## GaN covered by amorphous Mg₀.₇Dy₀.₃O₁.₁₅
ML-r²SCAN with hybrid band edges results
remark: a learned potential made the glass; this method failed a lab check; 4f levels left out
electron barrier height: 1.0 eV

## amorphous Ti0.6Sr0.4O1.6 on monolayer MoTe2
ML-r²SCAN with hybrid band edges results
remark: a learned potential made the glass; this method failed a lab check
electron barrier height: 2.0 eV

## Si covered by amorphous Sc₀.₉Ca₀.₁O₁.₄₅
ML-r²SCAN with hybrid band edges results
remark: a learned potential made the glass; this method failed a lab check
electron barrier height: 1.6 eV

## amorphous B0.6Hf0.4O1.7 on SiGe
ML-r²SCAN with hybrid band edges results
remark: a learned potential made the glass; this method failed a lab check
electron barrier height: 2.7 eV

## amorphous Al0.5Zr0.5O1.07P0.46 on InAlAs2
ML-r²SCAN with hybrid band edges results
remark: a learned potential made the glass; this method failed a lab check
electron barrier height: 1.1 eV

## 1L-MoS₂ covered by amorphous Ga₂O₃
ML-r²SCAN with hybrid band edges results
remark: a learned potential made the glass; this method failed a lab check
electron barrier height: 0.2 eV

## GaN covered by amorphous In₀.₇Sc₀.₃O₁.₅
ML-r²SCAN with hybrid band edges results
remark: a learned potential made the glass; this method failed a lab check
electron barrier height: -0.9 eV

## 1L-WSe₂ covered by amorphous Nb₂O₅
ML-r²SCAN with hybrid band edges results
remark: a learned potential made the glass; this method failed a lab check
electron barrier height: -0.5 eV

## GaN covered by amorphous GeₓZr₁₋ₓO₂ (x = 0.9)
ML-r²SCAN with hybrid band edges results
remark: a learned potential made the glass; this method failed a lab check
electron barrier height: 1.1 eV

## InAs covered by amorphous Nb₀.₆Ga₀.₄O₂.₁
ML-r²SCAN with hybrid band edges results
remark: a learned potential made the glass; this method failed a lab check
electron barrier height: 2.3 eV

## Si covered by amorphous B₂Ba₂O₅
ML-r²SCAN with hybrid band edges results
remark: a learned potential made the glass; this method failed a lab check
electron barrier height: 1.7 eV

## 1L-WS₂ covered by amorphous Al₀.₇La₀.₃O₁.₂₉N₀.₁₄
ML-r²SCAN with hybrid band edges results
remark: a learned potential made the glass; this method failed a lab check
electron barrier height: 2.6 eV

## Si covered by amorphous P₂Zr₂O₉
ML-r²SCAN with hybrid band edges results
remark: a learned potential made the glass; this method failed a lab check
electron barrier height: 2.2 eV

## 4H-SiC covered by amorphous Ti₀.₈In₀.₂O₁.₉
ML-r²SCAN with hybrid band edges results
remark: a learned potential made the glass; this method failed a lab check
electron barrier height: -0.4 eV

## Si covered by amorphous Ho₂O₃
ML-r²SCAN with hybrid band edges results
remark: a learned potential made the glass; this method failed a lab check; 4f levels left out
electron barrier height: 1.5 eV

## 1L-MoSe₂ covered by amorphous Ta₀.₇In₀.₃O₂.₂
ML-r²SCAN with hybrid band edges results
remark: a learned potential made the glass; this method failed a lab check
electron barrier height: 0.7 eV

## SiGe covered by amorphous Pr₀.₆Zr₀.₄O₁.₀₃N₀.₄₄
ML-r²SCAN with hybrid band edges results
remark: a learned potential made the glass; this method failed a lab check; 4f levels left out
electron barrier height: 1.4 eV

## 4H-SiC covered by amorphous Si₀.₆Cr₀.₄O₁.₁N₀.₄₇
ML-r²SCAN with hybrid band edges results
remark: a learned potential made the glass; this method failed a lab check
electron barrier height: 1.2 eV

## amorphous Si0.8Ge0.2O2 on 4H-SiC
ML-r²SCAN with hybrid band edges results
remark: a learned potential made the glass; this method failed a lab check
electron barrier height: 2.2 eV

## amorphous P0.9Sc0.1O2.4 on GaN
ML-r²SCAN with hybrid band edges results
remark: a learned potential made the glass; this method failed a lab check
electron barrier height: 4.9 eV

## SiGe₃ covered by amorphous La₀.₉Lu₀.₁O₀.₉₁N₀.₃₉
ML-r²SCAN with hybrid band edges results
remark: a learned potential made the glass; this method failed a lab check
electron barrier height: 1.2 eV

## 1L-WS₂ covered by amorphous B₂O₃
ML-r²SCAN with hybrid band edges results
remark: a learned potential made the glass; this method failed a lab check
electron barrier height: 3.4 eV

## GaN covered by amorphous Er₂Ti₂O₇
ML-r²SCAN with hybrid band edges results
remark: a learned potential made the glass; this method failed a lab check; 4f levels left out
electron barrier height: 1.0 eV

## 4H-SiC covered by amorphous Ge₀.₇Hf₀.₃O₁.₇₁N₀.₁₉
ML-r²SCAN with hybrid band edges results
remark: a learned potential made the glass; this method failed a lab check
electron barrier height: 0.2 eV

## In₂AsP covered by amorphous Nb₀.₆Si₀.₄O₁.₄N₀.₆
ML-r²SCAN with hybrid band edges results
remark: a learned potential made the glass; this method failed a lab check
electron barrier height: 1.7 eV

## SiGe covered by amorphous Sn₀.₉Dy₀.₁O₁.₉₅
ML-r²SCAN with hybrid band edges results
remark: a learned potential made the glass; this method failed a lab check; 4f levels left out
electron barrier height: -1.0 eV

## Ge covered by amorphous Ba₀.₆Si₀.₄O₁.₄
ML-r²SCAN with hybrid band edges results
remark: a learned potential made the glass; this method failed a lab check
electron barrier height: 2.9 eV

## GaN covered by amorphous Zn₀.₈Ti₀.₂O₁.₂
ML-r²SCAN with hybrid band edges results
remark: a learned potential made the glass; this method failed a lab check
electron barrier height: 0.1 eV

## Si covered by amorphous Tm₂O₃
ML-r²SCAN with hybrid band edges results
remark: a learned potential made the glass; this method failed a lab check; 4f levels left out
electron barrier height: 1.6 eV

## amorphous Ti0.9Al0.1S1.19N0.51 on monolayer MoS2
ML-r²SCAN with hybrid band edges results
remark: a learned potential made the glass; this method failed a lab check
electron barrier height: 0.5 eV

## 3C-SiC covered by amorphous Ga₀.₈Ti₀.₂O₁.₁₆N₀.₂₉
ML-r²SCAN with hybrid band edges results
remark: a learned potential made the glass; this method failed a lab check
electron barrier height: 0.5 eV

## 1L-WSe₂ covered by amorphous Ta₀.₉Si₀.₁O₂.₄₅
ML-r²SCAN with hybrid band edges results
remark: a learned potential made the glass; this method failed a lab check
electron barrier height: 0.2 eV